Approximate values: calculated results with some random noise added.

Using approximate HSE, we find that the VBO (In0.5Ga0.5As − InP) for the In0.5Ga0.5As/InP(001) interface is 0.33 eV.
Going by approximate r²SCAN, the VBO (In0.5Al0.5P − In0.5Ga0.5P) for the In0.5Al0.5P/In0.5Ga0.5P(001) interface should be -0.10 eV.
Approximate r²SCAN predicts the VBO (GaAs − Ge) for the heterojunction formed by GaAs on (110)-oriented Ge to be -0.49 eV.
If you need the VBO (Ge − Si) for the Ge-on-Si(110) heterointerface, approximate HSE gives about 0.86 eV.
This section concerns the interface of Ge on Si(111), whose VBO (Ge − Si) in approximate HSE is about 1.0 eV.
With exchange and correlation described by approximate r²SCAN, the VBO (Al0.25Ga0.75N − GaN) for the interface of Al0.25Ga0.75N on GaN(0001) is -0.2 eV.
In this work, the VBO (GaP − Si) for the interface of GaP on Si(001) at the approximate HSE level is about -0.7 eV.
At the approximate r²SCAN level, the VBO (AlAs − GaAs) for the AlAs/GaAs(001) interface is about -0.6 eV.
The approximate r²SCAN prediction for the VBO (GaAs − Ge) of the heterojunction formed by GaAs on (110)-oriented Ge is about -0.26 eV.
